Estimated by a model fitted to DFT

P213 RhSi(110) on Pbam Ru5Si3(110); estimated r2SCAN+rVV10; work of separation 3.7 J/m2
monoclinic Pt3Si(11-1)/cubic HfIr3(110) junction; estimated r2SCAN+rVV10; work of separation 4.4 J/m2
tetragonal potassium tetrachloroplatinate (001)/rhombohedral RbLuSe2(0001) junction; estimated r2SCAN+rVV10; work of separation 0.7 J/m2
hexagonal iron monostannide (10-10)/cubic LaRu2(111) junction; estimated r2SCAN+rVV10; work of separation 2.6 J/m2
hexagonal cobalt(0001)/monoclinic calcium dialuminate (100) junction; estimated r2SCAN+rVV10 (remark: this method failed a lab check: work of separation); work of separation 0.8 J/m2
Fm-3m Ag(100) on P63/mmc MoSe2(0001); estimated r2SCAN+rVV10 (remark: this method failed a lab check: work of separation); work of separation 0.9 J/m2
hexagonal technetium(0001)/hexagonal La10Si8O3(10-10) junction; estimated r2SCAN+rVV10; work of separation 3.1 J/m2
cubic lanthanum(100)/orthorhombic nickel monosilicide (011) junction; estimated r2SCAN+rVV10; work of separation 3.1 J/m2
cubic cadmium telluride (100)/cubic yttrium platinum antimonide (100) junction; estimated r2SCAN+rVV10; work of separation 1.2 J/m2
Fm-3m YB12(110) on Pm-3m VTc(110); estimated r2SCAN+rVV10; work of separation 5.4 J/m2
R-3m NaHoS2(10-14) on Pnma SrZrO3(010); estimated r2SCAN+rVV10; work of separation 1.5 J/m2
cubic Co2MnSi(111)/cubic sodium sulfide (111) junction; estimated r2SCAN+rVV10 (remark: this method failed a lab check: work of separation); work of separation 0.8 J/m2
tetragonal tantalum tetratelluride (100)/orthorhombic SrCaGe(100) junction; estimated r2SCAN+rVV10 (remark: this method failed a lab check: work of separation); work of separation 1.5 J/m2
Pm-3m HoHg(110) on P63/mmc WSe2(0001); estimated r2SCAN+rVV10 (remark: this method failed a lab check: work of separation); work of separation 1 J/m2
cubic carbon(100)/silica(110) [I-42d] junction; estimated r2SCAN+rVV10; work of separation 3.2 J/m2
diamond-structured carbon(001) with a calcium(001) overlayer; estimated r2SCAN+rVV10 (remark: this method failed its lab check); work of separation 2.5 J/m2